Estimates for ideal, clean interfaces

Calculations on orthorhombic V6Si5(010) on top of layered LiNbO2(0001) with ML-predicted r2SCAN+rVV10 (remark: this method failed a lab check: work of separation) yield a work of separation of 0.86 J/m².